Estimated by a model fitted to DFT

At the estimated r²SCAN level, Sr migration by the vacancy mechanism in Ga2O3 (C2/m) (β-phase, on Ga's site, paired with a vacancy of Ga, charge -4) shows a migration barrier of 2.34 eV.

According to ML-predicted r²SCAN, interstitial Zr (Zr(i)) diffusion in hexagonal La2O3 (neutral charge state) has a migration barrier of 1.06 eV.

According to ML-predicted HSE, interstitial Sb (Sb(i)) diffusion in tetragonal SnO (5+ charge state) has a migration barrier of 1.5 eV.

According to estimated HSE, Pt migration by the interstitial mechanism in LiTaO3 (R3c) (rhombohedral, charge 0) has a migration barrier of 1.32 eV.

According to estimated HSE, interstitial Ru (Ru(i)) diffusion in diamond-cubic Ge (neutral charge state) has a migration barrier of 0.85 eV.

At the estimated HSE level, interstitial Ti (Ti(i)) diffusion in zircon-type HfSiO4 (3+ charge state) shows a migration barrier of 0.67 eV.

According to estimated r²SCAN, interstitial Se (Se(i)) diffusion in wurtzite AlN (1+ charge state) has a migration barrier of 1.43 eV.

According to estimated r²SCAN, P migration by the interstitial mechanism in CdTe (F-43m) (zinc-blende, charge +5) has a migration barrier of 1.76 eV.

According to ML-predicted r²SCAN, Vac(O)-mediated C(O) diffusion in wurtzite BeO (2+ charge state) has a migration barrier of 3.39 eV.

According to surrogate HSE, N migration by the interstitial mechanism in CaF2 (Fm-3m) (fluorite-type, charge -3) has a migration barrier of 1.4 eV.

According to surrogate r²SCAN, Vac(N)-mediated O(N) diffusion in β-Si3N4 (neutral charge state) has a migration barrier of 5.21 eV.

According to ML-predicted r²SCAN, Vac(Zn)-mediated P(Zn) diffusion in zinc-blende ZnSe (1+ charge state) has a migration barrier of 2.51 eV.

According to estimated HSE, interstitial Cd (Cd(i)) diffusion in monoclinic ZrO2 (2+ charge state) has a migration barrier of 2.25 eV.

At the surrogate r²SCAN level, interstitial vanadium diffusion in rhombohedral YOF (1+ charge state) shows a migration barrier of 1.96 eV.

According to ML-HSE, interstitial Fe (Fe(i)) diffusion in rutile TiO2 (3+ charge state) has a migration barrier of 1.28 eV.

At the estimated r²SCAN level, Vac(Ti)-mediated B(Ti) diffusion in rock-salt TiN shows a migration barrier of 2.93 eV.